ML-r²SCAN+rVV10 predicts that amorphous Si0.5P0.26In0.24O2.01 (remark: a learned potential made the glass) has a density of 3.22 g/cm³. ML-r2SCAN predicts that CaY2Te4 (Cmcm) has a predicted band gap of 0.75 eV. ML-r²SCAN+rVV10 gives the (10-1) surface plane of scandium vanadate (ScVO4) (C2/c, No. 15) (from the bulk band edges) an ionization energy of 8.09 eV. ML-r²SCAN+U gives NiMgP2O7 (P21/c, No. 14) a mean electron effective mass of 32 m_e. ML-r2SCAN gives bismuth in silver at 600 K a free energy of segregation to grain boundaries of -0.33 eV. ML-r²SCAN+rVV10 gives amorphous Ba0.32Si0.42Te0.26 (remark: a learned potential made the glass) a Young's modulus of 32.1 GPa. ML-r2SCAN gives AlZr4N2S (P-6m2) a bulk modulus of 161 GPa. ML-PBEsol+U gives CoZrF6 (R-3m) an electronic permittivity of 2.22. ML-r²SCAN, with HSE06's ε∞ gives TcMoTa14Ba8O48 (P312, No. 149) a static dielectric constant of 15.3. ML-r2SCAN gives Al3Fe12Si6P2W (P1) a predicted band gap of 0.00 eV. ML-r²SCAN+U predicts that FeCr3O6 (R3, No. 146) has a predicted band gap of 1.82 eV. an ML model of the study of adsorption in HSE06 (starting from r²SCAN's structures) gives the Fe4YLaO9 (001) surface (I4/m, No. 87) an adsorption energy of H by HSE06 of -1.03 eV. ML-r²SCAN+rVV10 with HSE06 band edges predicts that monoclinic LuNbO4 (010)/hexagonal ZnO (10-10) has a valence offset (film less substrate) of -1.26 eV. ML-HSEsol predicts that Ru2Ba3O9 (C2/c, No. 15) has an electronic permittivity of 4.86. ML-r2SCAN predicts that an YIr electrode on a-ZrO2 (remark: a learned potential made the glass; this method failed a lab check) has an effective work function of 3.63 eV. ML-r2SCAN gives the Al2Ga2Zr (101) surface (I4/mmm, No. 139) a work function of 4.16 eV. ML-r2SCAN gives the (110) surface of Ti6CoNi5 (C2/m) a work function of 3.72 eV. ML-r²SCAN+rVV10 predicts that PbMgBr2Cl2 (P4/mnc, No. 128) has a mean electron effective mass of 0.53 m_e. ML-r2SCAN predicts that amorphous Si0.66Al0.21B0.13O1.83 (remark: a learned potential made the glass) has a static dielectric constant of 4.23. ML-r²SCAN with HSE06's shift gives amorphous Al56Si44 oxide (remark: a learned potential made the glass; this method failed a lab check) a predicted Tauc gap of 6.18 eV. ML-r²SCAN+rVV10 gives the cubic RuAl (111)/cubic Laves phase NdPt2 (111) interface (remark: this method failed a lab check) a work of separation of 4.06 J/m². ML-r²SCAN+U predicts that Ni3CdSr2C6O18 (R-3, No. 148) has a predicted band gap of 4.02 eV. ML-r2SCAN predicts that a neutral Al vacancy defect in AlPaC2 (P3m1, No. 156) (Al-rich growth conditions) has a formation energy of 3.44 eV. ML-r²SCAN+rVV10 gives RbK7S8 (P21, No. 4) a predicted band gap of 1.93 eV.